Properties predicted by machine learning for possibly hypothetical materials (not first-principles results):

Compound  Symmetry  Case  Method  Result
Mg3Mn8VMo4  C2/m  -  ML-DFT (r2SCAN)  states at the Fermi level 0.52 per eV per atom
Ba8Ru2RhAu3  P-3m1  -  ML-DFT (r2SCAN)  rms Fermi velocity 3.1 ×10⁵ m/s
Ce2InFeSiH2Ru  P1  -  ML-DFT (r2SCAN)  interband ε2 (0.5 eV) 41
Ga2MgTeO6  C2/c  temp. 300 K  ML-DFT (r2SCAN)  lattice thermal diffusivity 2.8 mm²/s